ML estimates for known or invented materials (not calculations):

[ML-HSE06] AgDyNiWO₆(001) surface (P2₁), from the bulk band edges (remark: 4f levels left out): ionization energy = 6.22 eV
[ML-HSE06] FeSiO₃(011̄2) surface (R3̄), from the bulk band edges: ionization energy = 5.61 eV
[ML-r2SCAN+U] MgFeO(BO₃) warwickite(102) surface, from the bulk band edges: ionization energy = 6.61 eV
[ML-r2SCAN] KBe₂AlF₈(0001) surface (R3̄m), from the bulk band edges: ionization energy = 8.58 eV
[ML-HSE06] Sn₂InTaO₆(101̄) surface (P2₁/c), from the bulk band edges: ionization energy = 5.66 eV
[ML-HSE06] Mg₃Mn₂O₇(211) surface (F4̄3m), from the bulk band edges: ionization energy = 7.73 eV
[ML-r2SCAN] InF₄(010) surface (P2₁/c), from the bulk band edges: ionization energy = 11.00 eV
[ML-HSE06] ErB₃O₆(010) surface (C2/c), from the bulk band edges (remark: 4f levels left out): ionization energy = 8.63 eV
[ML-HSE06] Na₂InRhS₄(101̄4) surface (R3̄m), from the bulk band edges: ionization energy = 5.50 eV
[ML-r2SCAN] Ca2YbSbO6 (F-43m), (100) surface, from the bulk band edges: ionization energy = 4.74 eV
[ML-r2SCAN] RhSnF₇(111) surface (C222₁), from the bulk band edges: ionization energy = 8.55 eV
[ML-HSE06] C5H13N3O5 (P21), (20-1) surface, from the bulk band edges: ionization energy = 6.88 eV
[ML-r2SCAN] Pr₂O₃(011̄1) surface (P3̄m1), from the bulk band edges (remark: 4f levels left out): ionization energy = 5.47 eV
[ML-HSE06] BiMg2HgAl5Te9 (Pmn21), (100) surface, from the bulk band edges: ionization energy = 5.37 eV
[ML-HSE06] BaBi₂O₄(112) surface (C2/m), from the bulk band edges: ionization energy = 5.50 eV
[ML-r2SCAN+U] Hf7AsO16 (P1), (100) surface, from the bulk band edges: ionization energy = 6.31 eV